Estimates from a network trained on simulations for real and hypothetical materials.

When glassy Ga<sub>0.24</sub>Ge<sub>0.06</sub>Sb<sub>0.13</sub>S<sub>0.57</sub> is calculated with an ML model of a learned potential, the ρ is 3.66 g cm⁻³.

We ran ML-r²SCAN with HSE06 band edges on Sb on Ni's site in Sr3NiSb2O9 (P63/mmc) (in the growth that favours it most) (remark: further charges may be stable) and found that its defect formation energy with E<sub>F</sub> halfway between the VBM and CBM is 0.64 eV.

We ran ML-HSE06+SOC on Hg0.5Zn0.0625Cd0.4375Se0.4375Te0.5625/GaSb on GaSb(001) (remark: this method failed a lab check) and found that its conduction-band offset (second layer minus the first layer) is 0.74 eV.

When tetragonal ZnSnAs<sub>2</sub> (110) covered by orthorhombic BaZnOS (010) is calculated with ML-r²SCAN+rVV10 with HSE06 band edges, the valence-band offset (film minus the substrate) is -1.84 eV.